Estimates, from a fitted model

# ML-estimated volume per atom [Å³]; ML-estimated Debye temperature Θ_D [kelvin]; ML-estimated shear modulus [GPa]
Sm11Ru4 = 27.3 172 19.7
Fe8Ta5Sr2YO24 = 11.51 453 70
Sb6H8K2O9F2 = 14.67 240 14.0
As2MnCaO7 = 12.86 406 39.6
cubic Cl3GaLa3 (#221) = 29.7 232 22.9
Na3PO4 = 12.43 481 29.1
Na5ReO5.96S0.04 = 11.85 394 36.1
CaB = 20.6 455 33.0
LaH2ClO2 = 13.40 342 26.8
MgLu2Ge2 = 21.1 319 59
Si4WO2 = 14.06 502 90
Al2Ba3AsF17 = 13.70 315 24.5
NbPS4 = 22.5 237 14.6
CoPb3ON2 = 18.53 177 22.7
Ca2FO4V = 13.50 466 38.8
Cu4GaSbO8 = 10.98 438 57